Values estimated by a neural network.

We ran ML-DFT (r2SCAN) on a neutral nitrogen vacancy in Hf2Mo3N3 [No. 18] (N-rich) and found that its energy of formation is 2.51 eV.

When a neutral gallium vacancy in RbGa21Se27 [No. 156] (Ga-rich) is calculated with ML-DFT (r2SCAN), the energy of formation is 1.29 eV.

When a neutral indium vacancy in MnFeIn2O6 [No. 59] (In-rich) is calculated with ML-r2SCAN+U, the energy of formation is 5.62 eV.

We ran ML-DFT (r2SCAN) on a neutral Au vacancy in AgAu [P4/mmm] (Au-rich) and found that its energy of formation is 0.72 eV.

When a neutral nitrogen vacancy in La2Ti2N3 [No. 12] (N-rich) is calculated with ML-DFT (r2SCAN), the energy of formation is 4.16 eV.

We ran ML-DFT (r2SCAN) on a neutral aluminum vacancy in Ti4Re3Al [No. 47] (Al-rich) and found that its energy of formation is 3.06 eV.

When a neutral O vacancy in PdTi2O6 [P42/mnm] (O-rich) is calculated with ML-DFT (r2SCAN), the energy of formation is 1.83 eV.

When a neutral oxygen vacancy in Bi12FeTa3O28 [No. 1] (O-rich) is calculated with ML-DFT (r2SCAN), the energy of formation is 0.78 eV.